{"compound": "La5PtTe2", "space_group": "Pbam", "system": "(041) surface", "method": "ML-r2SCAN", "WF [eV]": 2.84}
{"compound": "Sr4CdO5", "space_group": "I4/m", "system": "(001) face", "method": "ML-r2SCAN", "ionization potential [eV]": 3.88}
{"compound": "AgZn2InO4", "space_group": "I-42m", "system": "neutral In vacancy (V_In), In-rich", "method": "ML-r2SCAN+rVV10", "formation enthalpy [eV]": 6.60}
{"compound": "ordered K0.8Na0.2H", "space_group": "R-3m", "system": "(10-14) face", "method": "ML-r2SCAN+rVV10", "ionization potential [eV]": 3.64}